Estimates only: a machine-learned model predicted what each named method would give, and no value below is a calculation or measurement. Some random noise has been added.

Note on the Nb interstitial at the interface that Ge(001) forms with TiSi2 (remark: an idealized interface): interfacial segregation energy (energy at the preferred interface site, taking the semiconductor interior as zero) with ML-estimated r2SCAN is -3.5 eV.
For a system consisting of Na occupying one Be site with Co at an interstitial site as its nearest neighbour in wurtzite BeO, the ML-estimated HSE06 complex binding energy (sum of the two neutral formation energies minus that of the neutral pair) is 7.70 eV.
ML-estimated HSE06 predicts the total complex binding energy (summed formation energies of the neutral constituents minus that of the neutral cluster) for a vacancy decorated with three Zn on adjacent substitutional sites in silicon to be about 5.8 eV.
In the ML-estimated r2SCAN description of the Cr(110)/Zr-ended 211 MAX-type Zr2SnC(0001) stack with a sheet density of 8.2e14 O atoms per cm² between the layers (remark: not checked against measurements), the work of separation after relaxation is 2.1 J/m².
The short answer is that the ML-estimated HSE06 binding energy (drop in energy from two distant neutral defects to one neutral pair) for a pair of adjacent defects in SiGe, ordered as zinc blende (the real alloy is random) comprising Cd at a site normally held by Ge and H on the Ge sublattice is about 1.8 eV.
Method: ML-estimated HSE06; property: total binding energy (neutral cluster relative to all its separate neutral parts, positive if bound); structure: a cluster of three N substituted next to a vacancy in Ge; value: 5.0 eV.
For the interfacial work of separation of Pb(001) on Si-ended Mo3Si(110) (A15 structure) with 1.62 ML of Cl where the two meet (remark: this method has passed no lab check, and failed one on pairs that react), ML-estimated r2SCAN+rVV10 yields 1.57 J/m².
Within ML-estimated r2SCAN+rVV10, the relaxed film-substrate work of separation for Ni(111) deposited over 2.6e14 atoms/cm² of C on ZrO2(100) (polar orthorhombic hafnia structure) (remark: this method failed a lab check: a work of adhesion's change between two substrates) comes to about 1.46 J/m².
The ML-estimated HSE06 functional places the binding energy (neutral pair relative to its separate neutral parts, positive if bound) for the first-neighbour pair formed by an interstitial Fe atom and one Ag atom in an interstitial position in SiC (F-43m) at 2.3 eV.
For a single ZnNV defect in Ge (Fd-3m), we find the ML-estimated HSE06 total binding energy (fully separated minus clustered, neutral charge states throughout) to be 2.4 eV.
Method: ML-estimated HSE06; property: defect-defect binding energy; structure: the 1NN complex of Hf at an interstitial site with an extra Au atom between lattice sites in SiGe, ordered as zinc blende (the real alloy is random) (remark: all defects neutral); value: about 1.4 eV.
